Neural-network predictions for real and hypothetical materials (not first-principles results)

When Pd₆SnTeS (I4mm) is calculated with ML-GW (G0W0@HSE06), the predicted band-gap energy is 0.17 eV. When a Br-for-Se substitution in iron selenide (FeSe₂) (Pnnm) is calculated with ML-r2SCAN with HSE06 band edges (remark: further charges may be stable), the trap level E_t − E_v (0/−) is 1.35 eV. We ran ML-r2SCAN on the (112̄0) surface plane of intermetallic Ti₂Rh₃Nb (P3̄m1) and found that its work function Φ is 4.29 eV. When YZrIr (Pnma) is calculated with ML-r2SCAN, the plasma frequency is 2.70 eV.